Surrogate-model predictions for known or invented materials (not simulated directly)

| compound | space group | system | functional | remark | result |
|---|---|---|---|---|---|
| Ba₃In₂MoO₉ | Immm | - | ML-DFT (r2SCAN) | - | m_h 1.4 m_e |
| Hf₂Ta₃B₆ | Cmmm | - | ML-DFT (r2SCAN) | - | E_f -0.9 eV atom⁻¹ |
| Rb3ThGa2B6Ir6 | Imma | neutral Ir vacancy, Ir-rich | ML-DFT (r2SCAN) | - | E_form 3.4 eV |
| Na2MgO2 | Ibam | - | ML-DFT (r2SCAN) | - | m_h 4 m_e |
| (001) La₂Pt₂Al surface | Immm | - | ML-BEEF-vdW, on RPBE's structures | - | BEEF-vdW adsorption energy of CO -1.3 eV |
| Rb₂NbTl₄AgS₆ | R3m | - | ML-r2SCAN+rVV10 | - | electron band mass 1.4 m_e |
| CaCo₂Cd₂ | I4/mmm | - | ML-DFT (PBEsol) | - | elastic shear modulus 26 GPa |
| amorphous Ni97La3 oxynitride with 63% N | - | - | ML-DFT (r2SCAN) | a learned potential made the glass | static relative permittivity 16 |
| amorphous Al₀.₅₆Si₀.₁₉Ba₀.₁₈Sr₀.₀₇O₁.₂₂N₀.₁₆₆ | - | - | ML-r2SCAN+rVV10 | a learned potential made the glass | ΔE_form -3.0 eV atom⁻¹ |
| amorphous 88.8WO₃·7Na₂O·4.3TiO₂ | - | - | ML-r2SCAN+rVV10 | a learned potential made the glass | elastic modulus 37 GPa |
| (10-1) HfV₂O₇ surface | C2/m | - | ML-DFT (r2SCAN) | - | surface energy 0.6 J/m^2 |
| YbFe4Al8 | I4/mmm | - | ML-DFT (r2SCAN) | - | unscreened plasma frequency ω_p from the r²SCAN functional 3.6 eV |
| C₈H₁₅NO₂ | P-1 | - | ML-hybrid DFT (HSE06) | - | estimated bandgap 6.3 eV |
| amorphous Ga₀.₈₁Y₀.₁₉O₁.₀₁₈N₀.₃₂₁ | - | - | ML-hybrid DFT (HSE06) | a learned potential made the glass | estimated energy gap including band tails 3.5 eV |
| MgB₂C₂ | Cmce | La on the Mg site (LaMg) | ML-hybrid DFT (HSE06) | further charges may be stable | ε(0/−1) − E_v 1.9 eV |
| Cu₃P₃TeO₈ | C2/m | - | ML-r2SCAN+U | - | elastic shear modulus 17 GPa |